Machine-learning estimates, not calculations

HfZrO4 (Pc), Ag on Hf's site next to interstitial F, an ordered alloy | ML-estimated HSE06 | E_bind for Ag_Hf⁻³ + F_i⁻¹ → (Ag_Hf–F_i)⁻⁴ (energy cost of separating the pair) 0.16 eV
zinc-blende SiGe (F-43m), Lu on Ge's site next to P on Ge's site, an ordered alloy | estimated HSE06 | E_bind for Lu_Ge⁻¹ + P_Ge⁺¹ → (Lu_Ge–P_Ge)⁰ (energy cost of separating the pair) 0.53 eV
2H-WSe2, complex formed by Te replacing Se and Si replacing W | ML-HSE06 | E_bind for neutral defects (energy cost of separating the pair) 0.04 eV
monoclinic ZrO2 (P21/c), Na on Zr's site next to interstitial H | estimated HSE06 | E_bind for Na_Zr⁻¹ + H_i⁺¹ → (Na_Zr–H_i)⁰ (energy cost of separating the pair) 0.78 eV
β-Si3N4, complex formed by O replacing N and Na replacing Si | ML-estimated HSE06 | E_bind for neutral defects (energy cost of separating the pair) 5.52 eV
wurtzite GaN, complex formed by Hf replacing Ga and Ge replacing Ga | ML-predicted HSE06 | E_bind for Ge_Ga⁺¹ + Hf_Ga⁺¹ + 2 e⁻ → (Ge_Ga–Hf_Ga)⁰ (energy cost of separating the pair) -0.43 eV
anatase (TiO2), complex formed by Zn replacing Ti and Y replacing Ti | surrogate HSE06 | E_bind for neutral defects (energy cost of separating the pair) 0.63 eV
corundum (Al2O3), complex formed by Ti replacing Al and Lu replacing Al | ML-predicted HSE06 | E_bind for Lu_Al⁰ + Ti_Al⁻¹ + e⁻ → (Lu_Al–Ti_Al)⁻² (energy cost of separating the pair) 0.34 eV
zinc-blende GaAs (F-43m), Ta on Ga's site next to interstitial H | estimated HSE06 | E_bind for Ta_Ga⁰ + H_i⁻¹ → (Ta_Ga–H_i)⁻¹ (energy cost of separating the pair) 0.59 eV
cubic BAs (F-43m), N on As's site next to Zn on B's site | estimated HSE06 | E_bind for N_As⁰ + Zn_B⁻¹ → (N_As–Zn_B)⁻¹ (energy cost of separating the pair) 1.1 eV
wurtzite AlN (#186), complex formed by the N self-interstitial and Fe replacing Al | ML-estimated HSE06 | E_bind for Fe_Al⁻¹ + N_i⁻¹ → (Fe_Al–N_i)⁻² (energy cost of separating the pair) 0.29 eV
zinc-blende ZnSe (F-43m), Li on Zn's site next to interstitial Ni | estimated HSE06 | E_bind for neutral defects (energy cost of separating the pair) 1.72 eV
monoclinic HfO2 (#14), complex formed by Na replacing Hf and Ba replacing Hf | estimated HSE06 | E_bind for Ba_Hf⁰ + Na_Hf⁰ → (Ba_Hf–Na_Hf)⁰ (energy cost of separating the pair) 1.99 eV
diamond cubic Si, complex formed by a Ge substitutional and a Co substitutional | ML-HSE06 | E_bind for neutral defects (energy cost of separating the pair) 0.04 eV
cubic AlAs, complex formed by an interstitial Cl atom and a vacant Al site | ML-estimated HSE06 | E_bind for neutral defects (energy cost of separating the pair) 2.6 eV
wurtzite BeO (P63mc), Si on Be's site next to Zn on Be's site | surrogate HSE06 | E_bind for Si_Be⁰ + Zn_Be⁰ → (Si_Be–Zn_Be)⁰ (energy cost of separating the pair) 0.59 eV
zincblende GaSb, complex formed by In replacing Ga and As replacing Sb | ML-estimated HSE06 | E_bind for neutral defects (energy cost of separating the pair) 0.11 eV
zircon-type HfSiO4, complex formed by P replacing Si and In replacing Si | estimated HSE06 | E_bind for neutral defects (energy cost of separating the pair) 6.28 eV
3C-GaP, complex formed by an interstitial Li atom and Nb replacing Ga | ML-HSE06 | E_bind for Nb_Ga⁻¹ + Li_i⁺¹ → (Nb_Ga–Li_i)⁰ (energy cost of separating the pair) 0.63 eV
B4 ZnO, complex formed by an interstitial Ni atom and an interstitial H atom | ML-predicted HSE06 | E_bind for neutral defects (energy cost of separating the pair) 0.25 eV
2H-WS2 (P63/mmc), Al on W's site next to Lu on W's site | surrogate HSE06 | E_bind for E_F at the VBM (energy cost of separating the pair) 0.16 eV
β-Ga2O3 (#12), complex formed by a vacant O site and Mn replacing Ga | ML-predicted HSE06 | E_bind for Mn_Ga⁺¹ + Va_O⁺² → (Mn_Ga–Va_O)⁺³ (energy cost of separating the pair) -0.66 eV
4H-SiC, complex formed by Mo replacing C and Mg replacing Si | estimated HSE06 | E_bind for Mg_Si⁰ + Mo_C⁺² → (Mg_Si–Mo_C)⁺² (energy cost of separating the pair) 1.86 eV
rhombohedral perovskite LaAlO3, complex formed by W replacing Al and Nb replacing Al | surrogate HSE06 | E_bind for E_F at midgap (energy cost of separating the pair) -0.64 eV
BN (#216), complex formed by S replacing N and Fe replacing B | surrogate HSE06 | E_bind for E_F at midgap (energy cost of separating the pair) 0.13 eV
alpha-quartz SiO2 (P3221), Fe on Si's site next to Lu on Si's site | ML-estimated HSE06 | E_bind for Fe_Si⁺¹ + Lu_Si⁰ → (Fe_Si–Lu_Si)⁺¹ (energy cost of separating the pair) 0.94 eV
hexagonal La2O3 (P-3m1), Ge on La's site next to Mg on La's site | ML-estimated HSE06 | E_bind for Ge_La⁺¹ + Mg_La⁻¹ → (Ge_La–Mg_La)⁰ (energy cost of separating the pair) 0.4 eV
C (Fd-3m), B on C's site next to Co on C's site | estimated HSE06 | E_bind for E_F at midgap (energy cost of separating the pair) 0.42 eV
2H-MoS2, complex formed by an interstitial Fe atom and P replacing S | estimated HSE06 | E_bind for P_S⁻¹ + Fe_i⁺¹ → (P_S–Fe_i)⁰ (energy cost of separating the pair) 0.67 eV
bixbyite Y2O3, complex formed by Ge replacing Y and Be replacing Y | ML-predicted HSE06 | E_bind for Be_Y⁺¹ + Ge_Y⁺¹ → (Be_Y–Ge_Y)⁺² (energy cost of separating the pair) 0.84 eV
romarchite (SnO), complex formed by Ga replacing Sn and C replacing O | ML-estimated HSE06 | E_bind for C_O⁰ + Ga_Sn⁻¹ → (C_O–Ga_Sn)⁻¹ (energy cost of separating the pair) 0.26 eV
InGaZnO4 (#10), complex formed by a vacant Ga site and Ta replacing Ga, ordered alloy structure | ML-estimated HSE06 | E_bind for neutral defects (energy cost of separating the pair) 4.87 eV